Estimates from a network trained on simulations for real and hypothetical materials.

Q: What does ML-r2SCAN give for Mg6PdAg2 (space group P-3m1)?
A: The imaginary dielectric function ε_2 (interband only) at 3 eV is 5.2.

Q: What does ML-r2SCAN give for SrLaGe₃AsAu₄ (space group P1̄, #2)?
A: The imaginary dielectric function ε_2 (interband only) at 3 eV is 13.

Q: What does ML-r2SCAN give for LaPtZnAu₂ (space group P3m1, #156)?
A: The imaginary dielectric function ε_2 (interband only) at 3 eV is 12.

Task: estimate the ML-r²SCAN+rVV10 result for NiGa15Bi8P8 (space group C2).
Answer: imaginary dielectric function ε_2 (interband only) at 3 eV 15

Task: estimate the ML-r2SCAN result for ZrPb (space group Pm3̄m, #221).
Answer: imaginary dielectric function ε_2 (interband only) at 3 eV 16

Q: What does ML-r2SCAN give for LaPtTlH₂ (space group P6₃/mmc, #194)?
A: The imaginary dielectric function ε_2 (interband only) at 3 eV is 9.

Task: estimate the ML-r2SCAN result for Pt₆ZnSb (space group C2/m, #12).
Answer: imaginary dielectric function ε_2 (interband only) at 3 eV 15

Q: What does ML-r2SCAN give for Sb₂VCo₉ (space group P4/mmm, #123)?
A: The imaginary dielectric function ε_2 (interband only) at 3 eV is 18.

Q: What does ML-r2SCAN give for Sc3Ru4Ga (space group Pmmm)?
A: The imaginary dielectric function ε_2 (interband only) at 3 eV is 15.

Task: estimate the ML-r2SCAN result for RhGaAl₄ (space group I4₁/amd, #141).
Answer: imaginary dielectric function ε_2 (interband only) at 3 eV 21

Q: What does ML-r2SCAN give for Ti₂Fe₅Si (space group Pbam, #55)?
A: The imaginary dielectric function ε_2 (interband only) at 3 eV is 21.

Q: What does ML-r2SCAN give for Mg₄HfPt₁₅ (space group P4/mmm, #123)?
A: The imaginary dielectric function ε_2 (interband only) at 3 eV is 15.

Task: estimate the ML-r2SCAN result for Ba₂MgCu₅Ni₂Au₄ (space group P4/mmm, #123).
Answer: imaginary dielectric function ε_2 (interband only) at 3 eV 9

Task: estimate the ML-r2SCAN result for CaCu₄Ga₂ (space group Immm, #71).
Answer: imaginary dielectric function ε_2 (interband only) at 3 eV 7.1

Q: What does ML-r²SCAN+rVV10 give for NbS₂P (space group P4/mmm, #123)?
A: The imaginary dielectric function ε_2 (interband only) at 3 eV is 9.

Task: estimate the ML-r2SCAN result for HfCr₅Ge₄ (space group C2/m, #12).
Answer: imaginary dielectric function ε_2 (interband only) at 3 eV 18

Task: estimate the ML-r2SCAN result for CaNi₄Sn (space group P6̄m2, #187).
Answer: imaginary dielectric function ε_2 (interband only) at 3 eV 9

Task: estimate the ML-r2SCAN result for YPt3Sn (space group I4mm).
Answer: imaginary dielectric function ε_2 (interband only) at 3 eV 13

Task: estimate the ML-r2SCAN result for Zr₂SbS (space group P6₃/mmc, #194).
Answer: imaginary dielectric function ε_2 (interband only) at 3 eV 12

Task: estimate the ML-r2SCAN result for Sr3Li2Zn4 (space group C2/m).
Answer: imaginary dielectric function ε_2 (interband only) at 3 eV 3.1

Task: estimate the ML-r2SCAN result for MgCoGa₄ (space group Cmcm, #63).
Answer: imaginary dielectric function ε_2 (interband only) at 3 eV 21

Q: What does ML-r2SCAN give for Pt₇Si₂B₂ (space group Cmmm, #65)?
A: The imaginary dielectric function ε_2 (interband only) at 3 eV is 14.

Q: What does ML-r2SCAN give for Sc₂Ni₃IrBi₄ (space group P4̄m2, #115)?
A: The imaginary dielectric function ε_2 (interband only) at 3 eV is 15.

Q: What does ML-r2SCAN give for Zn₂₁Fe₃Cu₃Mo (space group P4/mmm, #123)?
A: The imaginary dielectric function ε_2 (interband only) at 3 eV is 17.

Task: estimate the ML-r²SCAN+rVV10 result for Al₃Bi₂Sb (space group Immm, #71).
Answer: imaginary dielectric function ε_2 (interband only) at 3 eV 21

Task: estimate the ML-r2SCAN result for TaW2Mo (space group Immm).
Answer: imaginary dielectric function ε_2 (interband only) at 3 eV 21

Task: estimate the ML-r2SCAN result for Co6Zn5Ga (space group Immm).
Answer: imaginary dielectric function ε_2 (interband only) at 3 eV 10

Q: What does ML-r2SCAN give for MnNiRhSn (space group F4̄3m, #216)?
A: The imaginary dielectric function ε_2 (interband only) at 3 eV is 11.

Q: What does ML-r2SCAN give for Zr₃Zn₄Mg₂ (space group C2/m, #12)?
A: The imaginary dielectric function ε_2 (interband only) at 3 eV is 12.

Q: What does ML-r²SCAN+rVV10 give for Sc₂InSb₄Te₃ (space group Immm, #71)?
A: The imaginary dielectric function ε_2 (interband only) at 3 eV is 18.

Q: What does ML-r2SCAN give for Sc₅In₂Al (space group I4/mmm, #139)?
A: The imaginary dielectric function ε_2 (interband only) at 3 eV is 11.

Task: estimate the ML-r2SCAN result for La₄Co₃Ni₃PtAu (space group P1, #1).
Answer: imaginary dielectric function ε_2 (interband only) at 3 eV 15